# Values estimated by a neural network for known or invented materials

We ran ML-r2SCAN + spin-orbit coupling on BaBrF (P4/nmm, No. 129) and found that its bandgap (r2SCAN, SOC included) is 5.30 eV.
We ran ML-r2SCAN + spin-orbit coupling on La₂MgH₈ (Immm, No. 71) and found that its bandgap (r2SCAN, SOC included) is 1.91 eV.
We ran ML-r2SCAN + spin-orbit coupling on NaYSb₄O₁₂ (R3̄, No. 148) and found that its bandgap (r2SCAN, SOC included) is 3.11 eV.
We ran ML-r2SCAN + spin-orbit coupling on MgMo₂O₅ (Cmcm, No. 63) and found that its bandgap (r2SCAN, SOC included) is 0.87 eV.
We ran ML-r2SCAN + spin-orbit coupling on Zn₃Al₂Si₃O₁₂ (Ia3̄d, No. 230) and found that its bandgap (r2SCAN, SOC included) is 4.79 eV.
We ran ML-r2SCAN + spin-orbit coupling on RbAgPO₃ (C2/m, No. 12) and found that its bandgap (r2SCAN, SOC included) is 2.49 eV.
We ran ML-r2SCAN + spin-orbit coupling on Sc₂InN₃ (Cmc2₁, No. 36) and found that its bandgap (r2SCAN, SOC included) is 2.33 eV.
When C₁₈H₈N₄O₂ (C2/m, No. 12) is calculated with ML-r2SCAN + spin-orbit coupling, the bandgap (r2SCAN, SOC included) is 1.90 eV.
When AgSAsO6 (P-31c) is calculated with ML-r2SCAN + spin-orbit coupling, the bandgap (r2SCAN, SOC included) is 1.48 eV.
We ran ML-r2SCAN + spin-orbit coupling on K₂SiS₃ (C2/m, No. 12) and found that its bandgap (r2SCAN, SOC included) is 3.26 eV.
When K₃VO₃Te (P2₁, No. 4) is calculated with ML-r2SCAN + spin-orbit coupling, the bandgap (r2SCAN, SOC included) is 2.66 eV.
When K₂Ba₃Br₄F₄ (P2₁/c, No. 14) is calculated with ML-r2SCAN + spin-orbit coupling, the bandgap (r2SCAN, SOC included) is 5.42 eV.